Estimated by a model fitted to DFT

Compound, Method, Remark, Result
TbHg(110) (Pm-3m)/Ag3Sn(100) (Pmmn) interface, surrogate r2SCAN+rVV10, -, work of separation per unit area 1.9 J/m^2
I4/m CsAgO(110) on Cmc21 Cs2Se3(010), surrogate r2SCAN+rVV10, -, work of separation per unit area 0.31 J/m^2
Pnma Sr2Si(100) on Pnma NdBO3(101), surrogate r2SCAN+rVV10, -, work of separation per unit area 1.21 J/m^2
P-3m1 ZrSe2(0001) on C2/m Y2Si2O7(110), surrogate r2SCAN+rVV10, -, work of separation per unit area 0.4 J/m^2
Sr2In2O5(100) (Ima2)/InP(110) (F-43m) interface, surrogate r2SCAN+rVV10, -, work of separation per unit area 2.13 J/m^2
K(110) (Im-3m)/Ru(10-10) (P6_3/mmc) interface, surrogate r2SCAN+rVV10, -, work of separation per unit area 1.39 J/m^2
W(110) (Im-3m)/MgF2(110) (P4_2/mnm) interface, surrogate r2SCAN+rVV10, this method failed a lab check: work of separation, work of separation per unit area 0.69 J/m^2
YbIn(110) (Pm-3m)/Ho(0001) (P6_3/mmc) interface, surrogate r2SCAN+rVV10, -, work of separation per unit area 2.15 J/m^2
Ra(110) (Im-3m)/HfSi(001) (Pnma) interface, surrogate r2SCAN+rVV10, -, work of separation per unit area 1.23 J/m^2
Pd3B(001) (Pnma)/V3B4(001) (Immm) interface, surrogate r2SCAN+rVV10, -, work of separation per unit area 4.23 J/m^2
HfPdSn(100) (F-43m)/KCl(100) (Fm-3m) interface, surrogate r2SCAN+rVV10, -, work of separation per unit area 0.71 J/m^2
Pd4S(001) (P-42_1c)/Co(111) (Fm-3m) interface, surrogate r2SCAN+rVV10, -, work of separation per unit area 3.27 J/m^2
LiGa(100) (Fd-3m)/Ge(100) (Fd-3m) interface, surrogate r2SCAN+rVV10, this method failed a lab check: work of separation, work of separation per unit area 1.67 J/m^2
YSi(111) (Cmcm)/YPtSb(110) (F-43m) interface, surrogate r2SCAN+rVV10, this method failed a lab check: work of separation, work of separation per unit area 1.85 J/m^2
Pt(100) (Fm-3m)/RuAl2(001) (Fddd) interface, surrogate r2SCAN+rVV10, this method failed a lab check: work of separation, work of separation per unit area 4.54 J/m^2
Ni(111)/SiO2(110) (rutile type), surrogate r2SCAN+rVV10, this method failed a lab check: a work of adhesion's change between two substrates, interface separation energy 1.18 J/m^2
Ta(110)/FeB-type TiSi(001), surrogate r2SCAN+rVV10, "this method has passed no lab check, and failed one on pairs that react", interface separation energy 3.9 J/m^2
Sc5Si3(10-10) (P6_3/mcm)/Ag(111) (Fm-3m) interface, surrogate r2SCAN+rVV10, -, work of separation per unit area 2.35 J/m^2
RuAl(110) on MoSi2(101) (molybdenum disilicide structure), surrogate r2SCAN+rVV10, "this method has passed no lab check, and failed one on pairs that react", interface separation energy 4 J/m^2
P21/m TaSe3(001) on P63/mmc Nd(0001), surrogate r2SCAN+rVV10, -, work of separation per unit area 2.4 J/m^2
SrZn2P2(10-11) (P-3m1)/NaLuS2(10-14) (R-3m) interface, surrogate r2SCAN+rVV10, -, work of separation per unit area 0.89 J/m^2
NbP(103) (I4_1md)/V(100) (Im-3m) interface, surrogate r2SCAN+rVV10, -, work of separation per unit area 4.29 J/m^2
Hf(10-11) (P6_3/mmc)/As(0001) (R-3m) interface, surrogate r2SCAN+rVV10, -, work of separation per unit area 2.38 J/m^2
Cr(110)/W-terminated CuAl2-type W2B(001), surrogate r2SCAN+rVV10, "this method has passed no lab check, and failed one on pairs that react", interface separation energy 5.58 J/m^2